S8 V7 [P3<sub>1</sub>21] by ML-hybrid DFT (HSE06) -> predicted bandgap energy 0.78 eV
Ra2CuO2Br [R-3m] by ML-hybrid DFT (HSE06) -> predicted bandgap energy 3.55 eV
Mn(CO<sub>3</sub>)<sub>2</sub> (manganese(IV) carbonate) [P2<sub>1</sub>/c] by ML-hybrid DFT (HSE06) -> predicted bandgap energy 2.93 eV
K4MgP14 [P1] by ML-hybrid DFT (HSE06) -> predicted bandgap energy 2.81 eV
Li2GeSiO2As2 [Pmn21] by ML-hybrid DFT (HSE06) -> predicted bandgap energy 1.55 eV
Er1 La1 S3 [P2<sub>1</sub>/m] by an ML model of an optimally tuned hybrid with spin-orbit coupling (remark: 4f levels left out) -> predicted bandgap energy 1.83 eV
C3 Hg1 K1 N3 O3 [Pnma] by ML-hybrid DFT (HSE06) -> predicted bandgap energy 4.82 eV
Co2 La1 Mg2 O8 Y1 [P-1] by ML-hybrid DFT (HSE06) -> predicted bandgap energy 2.59 eV
Cl5 Li1 Rb2 Sr1 [Cmc2<sub>1</sub>] by ML-hybrid DFT (HSE06) -> predicted bandgap energy 6.37 eV
Ag3 S6 Sc1 Y2 [C2/m] by ML-hybrid DFT (HSE06) -> predicted bandgap energy 2.65 eV
LiRaGaF6 [P312] by ML-hybrid DFT (HSE06) -> predicted bandgap energy 8.38 eV
NaBiW<sub>2</sub>O<sub>8</sub> (sodium bismuth double tungstate) [I-4] by ML-hybrid DFT (HSE06) -> predicted bandgap energy 4.36 eV